Machine-learning estimates, not calculations

When Al diffusing interstitially in trigonal silicon(IV) oxide (SiO2) [P3221, no. 154] (α-quartz, charge state 0) is calculated with ML-HSE06, the migration barrier is 1.07 eV.

When a P–As defect pair (P_{O}–As_{Al}) in theta-aluminum(III) oxide is calculated with estimated HSE06 (remark: shallow levels aren't counted), the (0/−1) charge transition level below the CBM is 2.42 eV.